Approximate values from a learned model for real and hypothetical materials:

| Compound | Symmetry | Functional | Result |
|---|---|---|---|
| Mg₂Zn₅Ga₇B₁₂Pt₈ | C2/m | ML-r²SCAN | ε″ (interband, 1 eV) 19 |
| IrP₄ | P2₁/c | ML-r²SCAN | volume-specific absorption cross-section σ_abs/V of a small sphere in H₂O (700–1350 nm) 6.8 μm²/μm³ |
| BaRa3Y2Zr5Se5O12 | C2/m | ML-r2SCAN+rVV10 shifted to the HSE06 gap | energy at which direct absorption first reaches 10 per micrometre 3.8 eV |
| Sn₂AgRh₅ | C2/m | ML-r²SCAN | single-crystal elastic constant C13 142 GPa |
| Ti3Ta2Fe3 | Immm | ML-r²SCAN | ε″ (interband, 0.5 eV) 47 |
| TaPt6Cu | P4/mmm | ML-r²SCAN | volume-specific absorption cross-section σ_abs/V of a small sphere in H₂O (400–700 nm) 8.7 μm²/μm³ |
| RbLi3Fe(C2O4)3 | P21/m | ML-r2SCAN+U | Poisson's ratio ν 0.32 |
| SnRh₂U₂ | P4/mbm | ML-r²SCAN | ε″ (interband, 1 eV) 48 |
| Pd₃MgLa₂P₄ | P4̄m2 | ML-r²SCAN | ε″ (interband, 1.25 eV) 14 |
| BiCu₄P₂H₂O₁₂ | P1 | ML-r2SCAN shifted to the HSE06 gap | estimated blueshift of the absorption onset from the bandgap 0.06 eV |
| Tl₂CdTe₂O₆ | C2/m | ML-r2SCAN+U+rVV10 | spin-orbit-corrected formation energy per atom -1.0 eV atom⁻¹ |
| CdMnFe4O8 | Cmce | ML-r2SCAN+U and HSE06 | optical polarizability 23 Å³ per formula unit |
| Mg5ZnSb4 | Pmmn | ML-r²SCAN | isochoric specific heat capacity (298 K) 0.36 J/g·K |
| AlFeBaNa₂As₂P | Pmmn | ML-r²SCAN | magnitude of the spin polarisation of the Fermi-level density of states 0 % |
| Ni₃HfF₁₀ | C2/m | ML-r2SCAN+U | modulus of elasticity in tension 103 GPa |
| V3Mn | Immm | ML-r²SCAN | CIE L* 81 |